SrAl4O7(001)/Ba3P14(011) junction; ML-r2SCAN+rVV10 (remark: this method failed a lab check); ideal work of separation 0.7 J m⁻²
Pm-3m ScPt(110) on Fm-3m Li2Te(111); ML-r2SCAN+rVV10 with HSE06 band edges (remark: this method failed a lab check); electron Schottky barrier 0.9 eV
monoclinic Rb8Mn3Ti4O15 in Cm, #8; ML-HSE06; predicted band gap 3.5 eV
amorphous C41Sb6Te53; ML-HSE06 (remark: a learned potential made the glass); predicted band gap excluding tail states 1.6 eV
a-(SiO2)0.63(Al2O3)0.247(La2O3)0.123; ML-r²SCAN (remark: a learned potential made the glass); predicted bandgap with tail states 4.3 eV
GaP(110)/Mg3Sb2(10-11) heterojunction; ML-r2SCAN+rVV10 with HSE06 band edges; ΔEv (GaP relative to Mg3Sb2) -0.8 eV
orthorhombic SrSnO3 in Pnma, #62, hydrogen interstitial; ML-DD-RSH-CAM (remark: further charges may be stable); (+/0) defect level above the top of the valence band 4.8 eV
a-(MgO)0.416(In2O3)0.124(ZnO)0.236(SnO2)0.225; ML-r2SCAN+rVV10 (remark: a learned potential made the glass); mass per unit volume 5.5 g cm⁻³
LiPa2TaO8 in P-42m, (221) surface; ML-r²SCAN; ionization energy 6.9 eV
monoclinic AgPd2F5 in C2/m, #12; ML-r2SCAN+rVV10; heat of formation -1.3 eV per atom
hexagonal LaPtSb in P63mc, #186; ML-r²SCAN; bare plasma frequency ωpl 1.6 eV
GaN(000-1)–RhBi interface; ML-r2SCAN with HSE06 band edges (remark: this method failed a lab check); electron Schottky barrier 2.1 eV
Nb6Ag7 in R-3m, (0001) surface; ML-r²SCAN; γ_surf 1.2 J m⁻²
Zr12Bi3SbRh2 in C2/m; ML-r²SCAN; bulk modulus B 113 GPa
TiTe2/1L-HfSe2 contact; ML-r2SCAN+rVV10; unrelaxed W_sep 0.3 J m⁻²
monoclinic Bi2Sn2O7 in C2/m, #12; ML-HSE06 with spin-orbit coupling where it matters, over all directions; electron effective mass 0.5 m0
rhombohedral TiSb(PO4)3 in R3c, #161; ML-r²SCAN (remark: without LO-TO splitting); top zone-centre optical mode 1288 cm^-1
tetragonal Gd3InSi in I4/mcm, #140, neutral silicon vacancy, silicon-rich environment; ML-r²SCAN; defect formation energy 2.5 eV
cubic Ti13Ag6Pd18S27 in Pn-3, #201; ML-r²SCAN; bare plasma frequency ωpl 1.0 eV
SrIn3Te3Pt6 in Amm2, In and Sr on each other's sites, charge: 0; ML-r²SCAN; formation energy of a pair of neighbouring anti-site defects 1.3 eV
W3Ga gate electrode on a-ZrO2, with 4.5 O/nm² at the interface; ML-r²SCAN (remark: a learned potential made the glass; this method failed a lab check); effective work function (EWF) 4.4 eV
Ca3AsBr3 in I4132, (110) surface, from the bulk band edges; ML-HSE06; ionization energy 5.0 eV
amorphous Si41Sb25Te34; ML-r2SCAN+rVV10 (remark: a learned potential made the glass); mass per unit volume 4.7 g cm⁻³
GaP(100)–TaTe2 interface; ML-r2SCAN with HSE06 band edges (remark: this method failed a lab check); electron Schottky barrier 1.3 eV
KTaO3/Sr0.5Ba0.5TiO3 interface on PbZr0.5Hf0.5O3(001); an ML model of a dielectric-dependent hybrid + SOC (remark: this method failed a lab check); ΔEv (KTaO3 relative to Ba0.5Sr0.5TiO3) -0.2 eV
orthorhombic GeOsSe in Pca21, #29, (010) surface; ML-RPBE; oxygen adsorption energy calculated with the RPBE functional 1.0 eV
a-Si0.6Ho0.4O1.8 deposited on GaN; ML-r2SCAN with hybrid band edges (remark: a learned potential made the glass; this method failed a lab check; 4f levels left out); ΔEc (Si0.6Ho0.4O1.8 relative to GaN) 3.1 eV
Pr2Fe3NiSi4 in P-4m2; ML-r2SCAN, from the Fermi surface; average Drude plasma frequency 2.0 eV
a-(B2O3)0.319(HfO2)0.611(La2O3)0.069; ML-r2SCAN+rVV10 (remark: a learned potential made the glass); E 95 GPa
orthorhombic Cr3NiRh2 in Cmmm, #65; ML-r²SCAN; rigidity modulus 95 GPa
trigonal PdSrF6 in P-31c, #163, temperature: 300 K; ML-r²SCAN; kL (no isotope scattering) 1.1 W m-1 K-1
a-Al0.6Si0.28Ta0.12O1.415N0.23; ML-r²SCAN (remark: a learned potential made the glass); per-atom formation energy -2.7 eV per atom